Neural-network predictions for known or invented materials

ordered SrSe<sub>0.5</sub>S<sub>0.5</sub>(10-17) slab [No. 166], from the bulk band edges by ML-r²SCAN → ionization energy 4.9 eV
PrCuW<sub>2</sub>O<sub>8</sub>(101) slab [No. 2], from the bulk band edges by ML-r²SCAN (remark: 4f levels left out) → ionization energy 5.7 eV
EuICl(100) slab [No. 62], from the bulk band edges by ML-r2SCAN+rVV10 → ionization energy 4.4 eV
RbAlF4 [P4/mmm], (100) surface, from the bulk band edges by ML-HSE06 → ionization energy 9.3 eV
ordered Mg<sub>0.125</sub>Zn<sub>0.875</sub>O(11-20) slab [No. 156], from the bulk band edges by ML-HSE06 → ionization energy 6.9 eV
AgCl(100) slab [No. 216], from the bulk band edges by ML-r²SCAN → ionization energy 6.4 eV
Ca<sub>3</sub>Ta<sub>2</sub>O<sub>8</sub>(010) slab [No. 64], from the bulk band edges by ML-r²SCAN → ionization energy 7.0 eV
Ge2WO6 [C2/c], (11-1) surface, from the bulk band edges by ML-r2SCAN+U → ionization energy 6.5 eV
CdGa<sub>2</sub>O<sub>4</sub>(111) slab [No. 227], from the bulk band edges by ML-HSE06 → ionization energy 5.3 eV
Ti2Cu(AsO4)2 [C2/m], (001) surface, from the bulk band edges by ML-r²SCAN → ionization energy 6.2 eV
Ba<sub>2</sub>EuNbO<sub>6</sub>(11-20) slab [No. 148], from the bulk band edges by ML-r²SCAN → ionization energy 5.4 eV
Li4(O2)9 [P21/c], (100) surface, from the bulk band edges by ML-r2SCAN+rVV10 → ionization energy 5.9 eV
Cs<sub>2</sub>SnAs<sub>2</sub>(010) slab [No. 72], from the bulk band edges by ML-r2SCAN+rVV10 → ionization energy 2.6 eV
La<sub>3</sub>Au<sub>3</sub>Bi<sub>4</sub>(100) slab [No. 220], from the bulk band edges by ML-r2SCAN+rVV10 → ionization energy 4.2 eV
ScAsO<sub>4</sub>(110) slab [No. 141], from the bulk band edges by ML-r²SCAN → ionization energy 8.6 eV
Ba<sub>3</sub>NiNbO<sub>6</sub>(11-1) slab [No. 15], from the bulk band edges by ML-r2SCAN+U → ionization energy 2.0 eV
SiO [C2221], (221) surface, from the bulk band edges by ML-HSE06 → ionization energy 5.6 eV
NbVO<sub>5</sub>(114) slab [No. 129], from the bulk band edges by ML-r²SCAN → ionization energy 8.7 eV
YAl<sub>4</sub>N<sub>5</sub>(11-20) slab [No. 160], from the bulk band edges by ML-r²SCAN → ionization energy 4.1 eV
ScSeI(001) slab [No. 59], from the bulk band edges by ML-HSE06 → ionization energy 6.4 eV
Ag2TiTe3 [C2/m], (100) surface, from the bulk band edges by ML-HSE06 → ionization energy 5.0 eV
ordered In<sub>0.5</sub>Ga<sub>1.5</sub>O<sub>3</sub>(010) slab [No. 2], from the bulk band edges by ML-HSE06 → ionization energy 7.8 eV
SrCu<sub>2</sub>(AlO<sub>3</sub>)<sub>2</sub>(213) slab [No. 140], from the bulk band edges by ML-HSE06 → ionization energy 6.5 eV
LiNi<sub>2</sub>ScO<sub>4</sub>(131) slab [No. 65], from the bulk band edges by ML-r²SCAN → ionization energy 5.0 eV